Surrogate-model predictions for possibly hypothetical materials.

formula; space group; theory; result
NiRh2Al8; I4/mmm; ML-r2SCAN meta-GGA; average volume per atom 15 Å³/atom
LaAl₂SnSi; I4mm, #107; ML-r2SCAN meta-GGA; density of electronic states at ε_F 0.48 per eV per atom
PbCuAsO₄; P1̄, #2; ML-r2SCAN meta-GGA; estimated direct band gap deformation potential ∂E_g,dir/∂ln V 0.8 eV
KMn₂F₇; Cmce, #64; ML-r²SCAN+U; zero-point energy correction 50 meV atom⁻¹